Q: What does ML-r2SCAN meta-GGA give for Na5MoO4N (Cmcm)?
A: The hole DOS effective mass is 14.2 m₀.

Task: estimate the ML-r2SCAN+rVV10 result for rhombohedral Pt-Cu compound Pt₂Cu₃ (R3̄m).
Answer: Young's modulus 217 GPa

Q: What does ML-r2SCAN+rVV10 give for ThScAs (P4/nmm)?
A: The visible light transmission (VLT) through a 10 nm film is 33.0 %.

Task: estimate the ML-r2SCAN+rVV10 with HSE06 band edges result for P6̄m2 MoP(101̄0) on top of P1̄ Mg₂V₂O₇(001) (remark: this method failed a lab check).
Answer: barrier height ΦBp 3.56 eV

Q: What does ML-r2SCAN meta-GGA give for monoclinic Al-Zn-In-Rh compound Al₃ZnInRh₃ (P2/m)?
A: The calculated density is 7.74 g/cm3.

Q: What does ML-r2SCAN meta-GGA give for non-crystalline Fe₀.₆₆Zr₀.₂Cu₀.₁₄ (remark: a learned potential made the glass)?
A: The average bond length is 2.716 Å.

Q: What does ML-r2SCAN meta-GGA give for SrNi2Ge (P63/mmc)?
A: The bulk modulus is 75 GPa.

Task: estimate the ML-r2SCAN+U and HSE06 result for rhombohedral AgCdPO₄ (R3̄).
Answer: highest LO frequency of the IR-active modes 1115 cm-1

Q: What does ML-r2SCAN meta-GGA give for monoclinic silver magnesium calcium fluoride AgMgCaF₆ (C2/c)?
A: The longitudinal sound velocity is 5.12 km/s.

Q: What does ML-r2SCAN meta-GGA give for the (331) surface of Y2Pt2S7 (Fd-3m)?
A: The estimated band gap at the surface is 0.00 eV.

Q: What does ML-r2SCAN+U give for orthorhombic Cu₃Si₂AsO₇ (Fddd) (evaluated at temperature T = 300 K)?
A: The phononic thermal diffusivity is 0.85 mm²/s.

Task: estimate the ML-r2SCAN meta-GGA result for tetragonal iron disilicide (I4/mcm).
Answer: Debye temperature ΘD based on the mean phonon frequency ⟨ω⟩ 580 K

Q: What does ML-r2SCAN shifted to the HSE06 gap give for monoclinic ruthenium beryllium hydride RuBe₂H₆ (C2/m)?
A: The photon energy hν at the 1 per micron onset of direct absorption is 4.37 eV.

Task: estimate the ML-r2SCAN+rVV10 result for trigonal Ba-Ca-Bi compound Ba₂CaBi₂ (P3̄m1) (evaluated at temperature T = 300 K).
Answer: phonon frequency below which 90% of the heat is carried 69.0 cm-1

Task: estimate the ML-r2SCAN meta-GGA result for BaY2ZnS5 (I4/mcm).
Answer: sum of infrared (IR) band intensities 4535 km/mol

Q: What does ML-HSE06 hybrid DFT give for an As interstitial (Asᵢ) in tetragonal aluminum arsenide (P4₂/mnm) (remark: further charges may be stable)?
A: The transition level ε(−/0) measured down from the CBM is 1.02 eV.